Within ML-DFT-r2SCAN, the (0 0 1) surface of tetragonal FeRu5Al4 in P4/mmm is found to have a work function of 4.19 eV. Within ML-DFT-r2SCAN, the (1 0 2) surface of orthorhombic ZrTaMo4 in Immm is found to have a work function of 3.89 eV. The (0 0 1) surface of monoclinic ruthenium aluminide in P21/c was studied in ML-DFT-r2SCAN, where its work function equals 4.47 eV. The (10-1) surface of LiV4Cr2InAg2W2 in C2 was studied in ML-DFT-r2SCAN, where its work function equals 3.87 eV. The (1 0 2) surface of tetragonal ordered TiMg0.5Zn0.5 in P4/mmm was studied in ML-DFT-r2SCAN, where its work function equals 4.11 eV. Within ML-r²SCAN+rVV10, the (0 1 0) surface of orthorhombic InZn3 in Cmcm is found to have a work function of 4.31 eV. Within ML-DFT-r2SCAN, the (001) surface of W15RhB16 in C2 is found to have a work function of 4.71 eV. The (101) surface of Sr5O3 in I4/mmm was studied in ML-DFT-r2SCAN, where its work function equals 2.63 eV.